Estimated by a model fitted to DFT

Within ML-predicted HSE06, Ga at a C site next to Sc substituting for Si in 4H-SiC in P63mc (remark: shallow levels aren't counted) is found to have a E(+1/0) − E_VBM of 0.74 eV.

Mg on Zr's site next to Y on Zr's site in monoclinic ZrO2 was studied in estimated HSE06 (remark: shallow levels aren't counted), where its location of ε(0/-1) above the valence band edge equals 0.99 eV.

Substitutional Se on the O site and Mg substituting for Hf on neighbouring sites in monoclinic HfO2 in P21/c was studied in ML-estimated HSE06, where its binding energy of the -2 complex equals 0.82 eV.

Within ML-predicted HSE06, the 1NN complex of the C-on-O substitution with the O_i defect in β-Ga2O3 is found to have a binding energy (positive if they attract) (between neutral defects) of 2.03 eV.

Substitutional niobium on the gallium sublattice next to a Sn_Ga substitution in wurtzite GaN was studied in surrogate HSE06, where its fixed-charge binding energy (q = +3) equals -0.86 eV.

An extra Cu atom between lattice sites immediately neighbouring a single Al vacancy in α-Al2O3 in R-3c was studied in ML-HSE06, where its fixed-charge binding energy (q = +1) equals 3.64 eV.

Within surrogate HSE06, Pd_int, q = +2 in Cu2O in Pn-3m (cuprite) is found to have a migration enthalpy of 0.89 eV.

The 1NN complex of a single Al atom replacing In with Se at a site normally held by O in bixbyite In2O3 was studied in surrogate HSE06, where its binding energy (positive if they attract) (between neutral defects) equals 0.38 eV.